Rough figures, taken from calculations and perturbed at random

SiC [P63mc, #186], S interstitial migration, 4H, neutral charge state | approximate DFT-HSE06 | migration barrier within the (0 0 1) plane 1.64 eV